Machine-learning estimates, not calculations

monoclinic HfO2 (space group P21/c), Ta on Hf's site next to interstitial Li | ML-predicted HSE06 | E_bind (Ta_Hf′ + Li_i^{•} -> (Ta_Hf–Li_i)^{×}, isolated defects minus complex) 0.57 eV
4H-silicon carbide, Al–N complex (Al_C–N_Si) | ML-estimated HSE06 | E_bind (EF = Ev + Eg/2, isolated defects minus complex) 2.82 eV